Estimates, from a fitted model

Columns: ML-estimated shear modulus [GPa]; ML-estimated thermal conductivity [W/(m K)]; ML-estimated energy of formation [eV/atom]; ML-estimated mean atomic volume [Å³/atom]
Fe2.925Ca0.081Mg0.069Al1.9Si2.55Ge0.45O12 is 94, 3.9, -2.7, 9.65
Cr-Mn-Co-Ni compound Cr0.95Mn0.05CoNi is 92, 24, -0.01, 11.41
Pr2EuO4 (praseodymium europium oxide) is 52, 2.2, -3.6, 15.98
osmium tetrabromide is 7.4, 1.4, -0.31, 29.1
Ni3B0.92F0.08 is 84, 31, -0.26, 9.57
C2SeS2N0.4Sn1.6 (No. 62) is 10.6, 1.0, 0.01, 21.9
Mg1.9Zn0.1Si0.49Sn0.5Bi0.01 is 37.5, 2.6, -0.24, 23.3
TaC0.9344Si0.0596 is 203, 31, -0.71, 11.14
Fm-3m Zr0.25C0.75N0.935 is 26.4, 12, -0.22, 14.87
Fm-3m Hf0.95Sn0.05O0.98 is 103, 7.7, -2.8, 12.64
magnesium selenate is 45.6, 5.2, -1.7, 12.03
Pt0.603Ni0.067O2 (platinum nickel oxide) is 51, 11, -0.32, 11.62
HfTi2Ni4Sb4 (hafnium titanium nickel antimonide) is 60, 4.1, -0.60, 18.52
Mn-Fe compound Mn0.6Fe0.4 is 76, 13, -0.04, 12.17
Al4Ge3 (aluminum germanide) is 40.4, 4.7, -0.08, 20.2
MnSiCu2 is 48.0, 27, -0.13, 12.33